FeCoN2 in P21/m by ML-r2SCAN → unscreened Drude plasma energy 2.52 eV
RhRuTiZn in No. 216 by ML-r2SCAN → unscreened Drude plasma energy 4.88 eV
Ca₂CuSi₂ in No. 12 by ML-r2SCAN → unscreened Drude plasma energy 3.10 eV
Co₃Mn in No. 194 by ML-r2SCAN → unscreened Drude plasma energy 5.09 eV
Hf3Mn3Ga3BiPb in P-1 by ML-r2SCAN → unscreened Drude plasma energy 2.66 eV
CaCo2CuNi3Pt in Cm by ML-r2SCAN → unscreened Drude plasma energy 3.97 eV
Ni3Li2Ge2 in R-3m by ML-r2SCAN → unscreened Drude plasma energy 5.20 eV
Ca₄CoRh₃Zn₁₂ in No. 8 by ML-r2SCAN → unscreened Drude plasma energy 3.04 eV
Ca₂GaIn₃Pt₂ in No. 8 by ML-r2SCAN → unscreened Drude plasma energy 4.71 eV
LaSnSr₂ in No. 129 by ML-r2SCAN+rVV10 → unscreened Drude plasma energy 1.88 eV
Ba2Sc4Zr in P21/m by ML-r2SCAN → unscreened Drude plasma energy 1.59 eV
CaHg₂Zn₂ in No. 139 by ML-r2SCAN → unscreened Drude plasma energy 6.76 eV
Mo₄TaW₄ in No. 139 by ML-r2SCAN → unscreened Drude plasma energy 6.82 eV
BiPd₆Pt₅ in No. 71 by ML-r2SCAN → unscreened Drude plasma energy 3.74 eV
LaRe₂Si₂ in No. 74 by ML-r2SCAN → unscreened Drude plasma energy 2.32 eV
GaNbNiRh in No. 119 by ML-r2SCAN → unscreened Drude plasma energy 1.87 eV
AuCa₃Cu₃Rh₂Si₆ in No. 5 by ML-r2SCAN → unscreened Drude plasma energy 4.32 eV
holmium monoselenide in No. 225 by ML-r2SCAN+rVV10 → unscreened Drude plasma energy 6.89 eV
Au₅Hf₅Zn₂ in No. 12 by ML-r2SCAN → unscreened Drude plasma energy 2.84 eV
Co₂Ga₁₀Mg₅Ni₃Ru₅ in No. 65 by ML-r2SCAN → unscreened Drude plasma energy 3.34 eV
La8Zr8Al7Ge in P-4 by ML-r2SCAN → unscreened Drude plasma energy 1.61 eV
CrIr₆Si₃Sn₃V₁₂ in No. 12 by ML-r2SCAN → unscreened Drude plasma energy 2.23 eV
TiNbB in P4/nmm by ML-r2SCAN → unscreened Drude plasma energy 4.62 eV
Al₅GeY₂ in No. 47 by ML-r2SCAN → unscreened Drude plasma energy 5.40 eV
HfN₆RhSr₂ in No. 225 by ML-r2SCAN → unscreened Drude plasma energy 2.82 eV
Zr20Zn12Sn3Au in P4/mmm by ML-r2SCAN → unscreened Drude plasma energy 2.10 eV
RhAuPt in P4/nmm by ML-r2SCAN → unscreened Drude plasma energy 6.15 eV
Co₂Si₂Y in No. 139 by ML-r2SCAN → unscreened Drude plasma energy 4.09 eV
Ge₂MgRh₇RuSb₃Sr in No. 25 by ML-r2SCAN → unscreened Drude plasma energy 2.92 eV
AlBa₂Zn in No. 38 by ML-r2SCAN → unscreened Drude plasma energy 2.51 eV
MoRh₆Sb in No. 123 by ML-r2SCAN → unscreened Drude plasma energy 4.12 eV
Sr2V3Fe2SiI5 in R3m by ML-r2SCAN → unscreened Drude plasma energy 0.98 eV